BiTe2S [Cmcm, no. 63] / ML-r2SCAN+rVV10 / shear modulus μ 13.4 GPa
Sc6Ga2O [Fm-3m, no. 225] / ML-DFT (PBEsol) / shear modulus μ 45.2 GPa